ML estimates for possibly hypothetical materials:

Y8Sc20In3P6S17 in C2/m by ML-DFT-LDA → B_0 102 GPa
Zn3Cu20Bi6 in Fm-3m by ML-r2SCAN meta-GGA → B_0 99 GPa